Learned estimates of DFT results for possibly hypothetical materials.

Calculations on PbPdO4 (Cmcm) with ML-r2SCAN+U yield an average electron effective mass of 0.59 m₀.
With ML-r2SCAN+rVV10, we obtain for PdLa6Te5 (C2/m, no. 12) a shear elastic modulus of 26.7 GPa.